Task: estimate the ML-r²SCAN result for tetragonal Zn₂FeW₂ (No. 127).
Answer: DOS at the Fermi level 0.401 per eV per atom